Estimated by a model fitted to DFT

1. MAX-phase Zr2InN(0001) on orthorhombic SrGa2Te4(110): ML-estimated r2SCAN+rVV10 (remark: this method failed a lab check: work of separation) work of separation 2.47 J/m^2
2. Pnma LaYO3(110) on Pn-3m Cu2O(111): ML-estimated r2SCAN+rVV10 work of separation 1.83 J/m^2